# Surrogate-model predictions for materials that may not exist (not calculations)

Crystal & Theory & Remark & Metal gate effective work function [eV] \\
\hline
IrTa on amorphous Al2O3 & ML-r²SCAN & a learned potential made the glass; this method failed a lab check & 4.09 \\
Ti3Co on amorphous ZrO2 & ML-r²SCAN & a learned potential made the glass; this method failed a lab check & 3.74 \\